Learned estimates of DFT results for known or invented materials (not first-principles results).

ScNi2RuB (P4/mmm) by ML-DFT (r2SCAN) -> formation energy per atom -0.5 eV/atom
In(101)/SrMoO4(001) (scheelite type) by ML-r²SCAN+rVV10 with HSE06 band edges -> electron injection barrier 0.8 eV